Predictions of a model fitted to DFT for materials that may not exist

| Crystal | Symmetry | Case | Theory | Remark | Result |
|---|---|---|---|---|---|
| La2SiO5 | C2/c | Zr on La's site, in the growth that favours it most | ML-r2SCAN with HSE06 band edges | further charges may be stable | E_form (E_F at midgap) -0.53 eV |
| BaZnSnS₄ | Fdd2 | Fe on the Sn site, defect formation energy minimized over growth conditions | ML-r2SCAN+rVV10 with HSE06 band edges | further charges may be stable | E_form (E_F at midgap) 0.77 eV |
| Sr₂Zn₂As₃ | C2/m | Au interstitial defect, defect formation energy minimized over growth conditions | ML-r2SCAN with HSE06 band edges | further charges may be stable | E_form (E_F at midgap) 1.42 eV |
| Hg2MoO4 | C2/c | Sm on Hg's site, in the growth that favours it most | ML-r2SCAN with HSE06 band edges | further charges may be stable | E_form (E_F at midgap) 1.60 eV |
| Mg₂Cd₂TeS₃ | Pmn2₁ | Li on the Mg site | an ML model of the study of a defect (r2SCAN+rVV10, against HSE06's band edges, with one trapped carrier's self-interaction removed) | further charges may be stable | ΔE_f of the defect at midgap under optimal growth conditions for its formation 0.29 eV |
| ordered InTe₀.₁₂₅S₀.₈₇₅ | R3m | Zr on the In site, defect formation energy minimized over growth conditions | ML-r2SCAN with HSE06 band edges | further charges may be stable | E_form (E_F at midgap) 1.41 eV |
| MgCa₂O₃ | Immm | Ca vacancy, defect formation energy minimized over growth conditions | ML-r2SCAN with HSE06 band edges | further charges may be stable | E_form (E_F at midgap) -0.31 eV |
| Al₂SeI | R3m | Ga on the Al site | an ML model of the study of a defect (r2SCAN+rVV10, against HSE06's band edges) | further charges may be stable | ΔE_f of the defect at midgap under optimal growth conditions for its formation 0.46 eV |
| Zn2Cd2InSi4As9 | P-1 | Mo on Si's site, in the growth that favours it most | ML-r2SCAN+rVV10 with HSE06 band edges | further charges may be stable | E_form (E_F at midgap) 2.32 eV |
| Al₄InRh₃S₁₂ | R32 | In-on-Al antisite defect, defect formation energy minimized over growth conditions | ML-r2SCAN with HSE06 band edges | further charges may be stable | E_form (E_F at midgap) 0.14 eV |
| TiO₂ | Pbca | N on the O site | an ML model of the study of a defect (r2SCAN, against HSE06's band edges) | further charges may be stable | ΔE_f of the defect at midgap under optimal growth conditions for its formation 2.14 eV |
| ordered CdSe₀.₂₅Te₀.₇₅ | R3m | Te-on-Se antisite defect, defect formation energy minimized over growth conditions | ML-r2SCAN+rVV10 with HSE06 band edges | further charges may be stable | E_form (E_F at midgap) -0.08 eV |
| Li₂TaNbO₆ | R3 | Na interstitial defect | an ML model of the study of a defect (r2SCAN, against HSE06's band edges, with one trapped carrier's self-interaction removed) | further charges may be stable | ΔE_f of the defect at midgap under optimal growth conditions for its formation 0.37 eV |
| CuGa₂AsSe₂ | I4̄m2 | Ni on the Ga site, defect formation energy minimized over growth conditions | ML-r2SCAN+rVV10 with HSE06 band edges | further charges may be stable | E_form (E_F at midgap) 1.08 eV |
| Hf3ZrO8 | P1 | Al on Hf's site, in the growth that favours it most | ML-r2SCAN with HSE06 band edges | further charges may be stable | E_form (E_F at midgap) 0.98 eV |
| Mg₅Al₄S₁₁ | C2 | P on the S site | an ML model of the study of a defect (r2SCAN+rVV10, against HSE06's band edges) | further charges may be stable | ΔE_f of the defect at midgap under optimal growth conditions for its formation 1.31 eV |
| Ba₂GaAlSe₅ | Cmc2₁ | Ga-on-Al antisite defect, defect formation energy minimized over growth conditions | ML-r2SCAN+rVV10 with HSE06 band edges | further charges may be stable | E_form (E_F at midgap) 0.10 eV |
| La₄Ta₂O₁₁ | P1̄ | Mg on the La site, defect formation energy minimized over growth conditions | ML-r2SCAN with HSE06 band edges | further charges may be stable | E_form (E_F at midgap) 0.91 eV |
| Ga3AlO6 | R-3 | Mg on Al's site, in the growth that favours it most | ML-r2SCAN with HSE06 band edges | further charges may be stable | E_form (E_F at midgap) 0.85 eV |
| LaSnP₃ | P2₁/c | Ge on the P site, defect formation energy minimized over growth conditions | ML-r2SCAN with HSE06 band edges | further charges may be stable | E_form (E_F at midgap) 0.60 eV |
| ZnSc2O4 | Fd-3m | interstitial H, in the growth that favours it most | ML-r2SCAN with HSE06 band edges | further charges may be stable | E_form (E_F at midgap) 0.85 eV |
| ordered MgTe₀.₇₅S₀.₂₅ | Pmm2 | Cu on the Mg site | an ML model of the study of a defect (r2SCAN+rVV10, against HSE06's band edges, with one trapped carrier's self-interaction removed) | further charges may be stable | ΔE_f of the defect at midgap under optimal growth conditions for its formation 0.48 eV |
| gittinsite (CaZrSi₂O₇) | - | In on the Si site, defect formation energy minimized over growth conditions | ML-r2SCAN with HSE06 band edges | further charges may be stable | E_form (E_F at midgap) 1.43 eV |
| BaPbF6 | R-3 | Se on F's site, in the growth that favours it most | ML-r2SCAN with HSE06 band edges | further charges may be stable | E_form (E_F at midgap) 4.80 eV |
| ZrS2 | P-3m1 | Sn on Zr's site | an ML model of the study of a defect (r2SCAN+rVV10, against HSE06's band edges) | further charges may be stable | ΔE_f of the defect at midgap under optimal growth conditions for its formation 0.41 eV |
| MnP₄ | P1̄ | vanadium on the P site, defect formation energy minimized over growth conditions | ML-r2SCAN with HSE06 band edges | further charges may be stable | E_form (E_F at midgap) 2.69 eV |
| MgZnSn₂As₄ | I4̄ | Ni on the Mg site, defect formation energy minimized over growth conditions | ML-r2SCAN+rVV10 with HSE06 band edges | further charges may be stable | E_form (E_F at midgap) 1.08 eV |
| YMg₄ScTa₂O₁₂ | P2₁/c | Fe on the Ta site, defect formation energy minimized over growth conditions | ML-r2SCAN with HSE06 band edges | further charges may be stable | E_form (E_F at midgap) 0.46 eV |
| Rb₃Y₂AcSe₆ | C2/m | As on the Se site | an ML model of the study of a defect (r2SCAN, against HSE06's band edges, with one trapped carrier's self-interaction removed) | further charges may be stable | ΔE_f of the defect at midgap under optimal growth conditions for its formation 0.93 eV |
| PtSi₃As₂ | P1 | Pd on the As site, defect formation energy minimized over growth conditions | ML-r2SCAN with HSE06 band edges | further charges may be stable | E_form (E_F at midgap) 1.83 eV |
| Zn₂GeP₂Se | I4̄m2 | Ge-on-Zn antisite defect, defect formation energy minimized over growth conditions | ML-r2SCAN+rVV10 with HSE06 band edges | further charges may be stable | E_form (E_F at midgap) 1.24 eV |
| ZnGaON | Pca21 | interstitial H, in the growth that favours it most | ML-r2SCAN with HSE06 band edges | further charges may be stable | E_form (E_F at midgap) 0.87 eV |